Values estimated by a neural network for known or invented materials.

ML-r²SCAN run on tetragonal intermetallic Zr3VIr12 (P4/mmm) finished: inverse volume compressibility = 301 GPa
ML-r²SCAN run on hexagonal Mg14SiBi (P-6m2) finished: solar energy absorption of an opaque layer = 18 %